* zirconium boride (Zr5B3) in P-6m2, (20-21) facet: ML-RPBE E_ads of CH3 (RPBE) -0.33 eV
* intermetallic Gd2Sn2Al(001) surface in Immm: ML-RPBE H adsorption energy (RPBE) -0.06 eV